crystal  method  remark  result
Y solute in Ru at 550 K  ML-DFT (r2SCAN)  -  grain boundary segregation free energy -1.13 eV
SiGe (001)/Zr3Ga2 interface  ML-r2SCAN with HSE06 band edges  this method failed a lab check  Ec − EF at the interface 0.45 eV